Surrogate-model predictions

ML-predicted r2SCAN+rVV10 gives L10 MnPt (001) on top of cubic BaS (100) (remark: this method failed a lab check: work of separation) a work per unit area to separate the interface into two free surfaces of 1.04 J/m2.
ML-predicted r2SCAN+rVV10 gives VSi2 (0001) with a La (001) overlayer (remark: this method has passed no lab check, and failed one on pairs that react) a reversible work per unit area to separate the interface into two free surfaces of 2.59 J/m2.
ML-predicted r2SCAN+rVV10 gives hexagonal Hf3Al3C5 (0001) on top of chalcopyrite MgGeAs2 (100) (remark: this method failed a lab check: work of separation) a work per unit area to separate the interface into two free surfaces of 2.15 J/m2.
ML-predicted r2SCAN+rVV10 gives Cmc21 WP2(010) on Pbam Ca2SnO4(101) (remark: this method failed a lab check: work of separation) a work per unit area to separate the interface into two free surfaces of 1.05 J/m2.
ML-predicted r2SCAN+rVV10 predicts that cubic Ti2C (110) on top of TaN (10-10) [P-6m2] has a work per unit area to separate the interface into two free surfaces of 3.17 J/m2.
ML-predicted r2SCAN+rVV10 gives P63/mmc NbSe2(0001) on C2/m Nb2Se(001) a work per unit area to separate the interface into two free surfaces of 0.92 J/m2.
ML-predicted r2SCAN+rVV10 gives trigonal CaMg2Sb2 (0001) on top of rhombohedral Tl2O (0001) a work per unit area to separate the interface into two free surfaces of 0.43 J/m2.
ML-predicted r2SCAN+rVV10 gives cubic Cu3Au (111) on top of perovskite GdGaO3 (110) (remark: this method failed a lab check: work of separation) a work per unit area to separate the interface into two free surfaces of 1.28 J/m2.
ML-predicted r2SCAN+rVV10 predicts that Sr(111) on YAlO3(001) (orthorhombic perovskite structure) (remark: this method failed a lab check: a work of adhesion's change between two substrates) has a reversible work per unit area to separate the interface into two free surfaces of 0.99 J/m2.
ML-predicted r2SCAN+rVV10 gives tetragonal CuGaS2 (110) on top of orthorhombic GdAlO3 (001) a work per unit area to separate the interface into two free surfaces of 1.44 J/m2.
ML-predicted r2SCAN+rVV10 gives P6/mmm HfB2(11-20) on Fm-3m BaO(100) (remark: this method failed a lab check: work of separation) a work per unit area to separate the interface into two free surfaces of 1.74 J/m2.
ML-predicted r2SCAN+rVV10 gives Immm K2PtS2(001) on Fm-3m NaCl(100) a work per unit area to separate the interface into two free surfaces of 0.26 J/m2.